Machine-learning estimates, not calculations

{"formula": "orthorhombic SrNbO3 (010)/hexagonal Dy (10-10) interface", "xc": "ML-estimated r²SCAN+rVV10", "W_sep [J m⁻²]": 2.7}
{"formula": "TaN (10-10) (P-62m)/cubic FeNi3 (100) interface", "xc": "ML-estimated r²SCAN+rVV10", "W_sep [J m⁻²]": 4.49}
{"formula": "fcc Au (110)/cubic HfPdSn (110) interface", "xc": "ML-estimated r²SCAN+rVV10", "remark": "this method failed a lab check: work of separation", "W_sep [J m⁻²]": 2.8}
{"formula": "tetragonal Co2B (110)/trigonal CaIr2P2 (10-10) interface", "xc": "ML-estimated r²SCAN+rVV10", "remark": "this method failed a lab check: work of separation", "W_sep [J m⁻²]": 2.74}
{"formula": "rhombohedral NaBiO3 (0001)/monoclinic ScAl3N4 (010) [wurtzite (11-20)] interface", "xc": "ML-estimated r²SCAN+rVV10", "W_sep [J m⁻²]": 1.19}
{"formula": "tetragonal Ti4O5 (001)/cubic K2PtCl6 (100) interface", "xc": "ML-estimated r²SCAN+rVV10", "remark": "this method failed a lab check: work of separation", "W_sep [J m⁻²]": 1.52}
{"formula": "Al3Sc (111) deposited on ReB2 (11−20)", "xc": "ML-estimated r²SCAN+rVV10", "remark": "this method has passed no lab check, and failed one on pairs that react", "W_sep [J m⁻²]": 3.89}
{"formula": "Cd (0001) deposited on Ni2B (112)", "xc": "ML-estimated r²SCAN+rVV10", "remark": "this method has passed no lab check, and failed one on pairs that react", "W_sep [J m⁻²]": 2.47}
{"formula": "scheelite-type SrZnF4 (001)/cubic AlP (100) interface", "xc": "ML-estimated r²SCAN+rVV10", "W_sep [J m⁻²]": 1.8}
{"formula": "hexagonal Ta2GaC (0001)/trigonal SnS2 (0001) interface", "xc": "ML-estimated r²SCAN+rVV10", "remark": "this method failed a lab check: work of separation", "W_sep [J m⁻²]": 3.98}
{"formula": "Cmcm TiSi2(021) on Cmcm LaRh(111)", "xc": "ML-estimated r²SCAN+rVV10", "W_sep [J m⁻²]": 2.77}
{"formula": "C2/m Ti8Se3(001) on P63/mmc Cd(10-10)", "xc": "ML-estimated r²SCAN+rVV10", "W_sep [J m⁻²]": 1.98}
{"formula": "Na (110) deposited on SrO-terminated SrTiO3 (001)", "xc": "ML-estimated r²SCAN+rVV10", "remark": "this method failed a lab check: a work of adhesion's change between two substrates", "W_sep [J m⁻²]": 0.41}
{"formula": "In (101) deposited on ZnTiO3 (0001)", "xc": "ML-estimated r²SCAN+rVV10", "remark": "this method failed a lab check: a work of adhesion's change between two substrates", "W_sep [J m⁻²]": 0.75}
{"formula": "Ima2 Ba2In2O5(100) on I4/mmm Sr2TiO4(001)", "xc": "ML-estimated r²SCAN+rVV10", "W_sep [J m⁻²]": 1.45}
{"formula": "cubic SiGe (110)/rhombohedral LiCoO2 (10-14) interface", "xc": "ML-estimated r²SCAN+rVV10", "W_sep [J m⁻²]": 1.35}
{"formula": "cubic ZrRu (110)/monoclinic LaTaO4 (001) interface", "xc": "ML-estimated r²SCAN+rVV10", "remark": "this method failed a lab check: work of separation", "W_sep [J m⁻²]": 1.63}
{"formula": "body-centered tetragonal In (110)/cubic V3Si (100) interface", "xc": "ML-estimated r²SCAN+rVV10", "W_sep [J m⁻²]": 2.45}
{"formula": "orthorhombic FeB (210)/oP10-CrB4 (101) interface", "xc": "ML-estimated r²SCAN+rVV10", "W_sep [J m⁻²]": 3.64}
{"formula": "rock-salt ThSe (100)/orthorhombic OsP2 (101) interface", "xc": "ML-estimated r²SCAN+rVV10", "remark": "this method failed a lab check: work of separation", "W_sep [J m⁻²]": 2.94}
{"formula": "Pm-3m YbPd(111) on Fm-3m DyH2(111)", "xc": "ML-estimated r²SCAN+rVV10", "W_sep [J m⁻²]": 1.7}
{"formula": "P-31m Li2ZrF6(10-10) on Cmc21 Si2N2O(010)", "xc": "ML-estimated r²SCAN+rVV10", "W_sep [J m⁻²]": 1.4}
{"formula": "P-6m2 WN(0001) on R-3m KLaS2(10-11)", "xc": "ML-estimated r²SCAN+rVV10", "remark": "this method failed a lab check: work of separation", "W_sep [J m⁻²]": 1.41}
{"formula": "P6/mmm TaB2(10-11) on F-43m GaSb(111)B", "xc": "ML-estimated r²SCAN+rVV10", "remark": "this method failed a lab check: work of separation", "W_sep [J m⁻²]": 1.27}